Crystal, Symmetry, Theory, Predicted band gap [eV]
cesium platinum germanide CsPtGe, "P6_3/mmc, hexagonal", ML-r2SCAN, 0.00
cobalt nickel beryllium silicide CoNiBeSi, "F-43m, cubic", ML-BEEF-vdW, 0.00
Ca-In-Sn compound Ca2InSn, "Amm2, orthorhombic", ML-r2SCAN, 0.00
Pb5S4O, "I4/mmm, tetragonal", ML-r2SCAN+rVV10, 0.55
Zr7GeW16O64, "C2/m, monoclinic", ML-rev-vdW-DF2, 3.22
N17H15ClO2Nb, P-1, ML-r2SCAN+rVV10, 2.92
palladium iridium telluride Pd3IrTe8, "Immm, orthorhombic", ML-r2SCAN+rVV10, 0.00
La-In compound La4In3, "I-43d, cubic", ML-r2SCAN, 0.00